Calculated results with some random noise added

When the (Mg_Hf–H_i) defect complex in ordered Hf0.5Zr0.5O2 in No. 7 (alloy with ordered site occupancy) is calculated with approximate HSE06, the trap level Et − Ev (3-/-) is 4.35 eV.

We ran approximate HSE06 on the (C_O–Si_Hf) defect complex in o-HfO2 in No. 29 (remark: some electrons of C_O–Si_Hf(-4) may be the host's own) and found that its trap level Et − Ev (4-/2-) is 5.94 eV.

We ran approximate HSE06 on the (Li_i–O_i) defect complex in c-Si and found that its complex binding energy for neutral defects (> 0 is attractive) is 0.47 eV.